Neural-network predictions for materials that may not exist.

Q: What does ML-r²SCAN+rVV10 give for amorphous Ge17S49Si34 (remark: a learned potential made the glass)?
A: The mass per unit volume is 2.44 g/cm³.